Calculated results with some random noise added

Task: estimate the approximate HSE result for a pair made of Fe substituting for Ga and Ca substituting for Ga in monoclinic Ga<sub>2</sub>O<sub>3</sub>.
Answer: binding energy of the complex (Ca<sub>Ga</sub><sup>0</sup> + Fe<sub>Ga</sub><sup>0</sup> → (Ca<sub>Ga</sub>-Fe<sub>Ga</sub>)<sup>0</sup>, > 0 is attractive) 0.42 eV

Q: What does approximate HSE give for Na on Ca's site next to Na on Ca's site in CaF2 in Fm-3m?
A: The binding energy of the complex (Na<sub>Ca</sub><sup>-1</sup> + Na<sub>Ca</sub><sup>0</sup> → (Na<sub>Ca</sub>-Na<sub>Ca</sub>)<sup>-1</sup>, > 0 is attractive) is 0.52 eV.

Task: estimate the approximate HSE result for a pair made of the C self-interstitial and C on the Si site in 4H-SiC in P6<sub>3</sub>mc, No. 186.
Answer: binding energy of the complex (C<sub>Si</sub><sup>0</sup> + C<sub>i</sub><sup>+1</sup> → (C<sub>Si</sub>-C<sub>i</sub>)<sup>+1</sup>, > 0 is attractive) 4.06 eV

Task: estimate the approximate HSE result for a pair made of a Te substitutional and a Ga substitutional in diamond cubic Si.
Answer: binding energy of the complex (Ga<sub>Si</sub><sup>-1</sup> + Te<sub>Si</sub><sup>+2</sup> → (Ga<sub>Si</sub>-Te<sub>Si</sub>)<sup>+1</sup>, > 0 is attractive) 0.9 eV